Estimates, from a fitted model

Table. ML-estimated energy gap [electron volts].
SePH₁₅C₆Rh₂, 2.95
RbAuSe3, 1.57
HgYbCsS₃, 2.46
Sr₂CrRe₀.₆Os₀.₄O₆, 0.34
Rb₂Ge₀.₉Mn₀.₁I₆O₁₈, 3.13
Mg2InBiSe5, 1.56
Na₀.₀₆Ag₀.₉₄F, 3.05
TlTm0.3La0.7Te2, 1.11
Sn₃In₂Nd₆S₁₈, 1.59
FeP₂Hg₂Se₇, 1.39
Na₂.₅₅Rb₀.₄₅HoCl₆, 6.37
BaAl4As4Se, 1.79
Cr7Ni2Pb6O23, 1.52
BaAl₃.₉Ga₀.₁Se₇, 3.37
PbGa₄O₇, 3.97
Mg₂GeTe₄, 0.89